monoclinic ZnInGaSe2S2 [#5] was studied in ML-r²SCAN, where its electron effective mass m* equals 0.20 m_e.

amorphous Sn0.58Si0.42Ox was studied in ML-r²SCAN+rVV10 (remark: a learned potential made the glass), where its formation energy E_f equals -2.2 eV/atom.

YPd2Ir [Cmcm] was studied in ML-r²SCAN, where its free-carrier plasma frequency equals 3.9 eV.

Within ML-r²SCAN+rVV10 with HSE06 band edges, LiTaO3(11−20) with a Pd(001) overlayer is found to have a Schottky barrier Φn of 1.9 eV.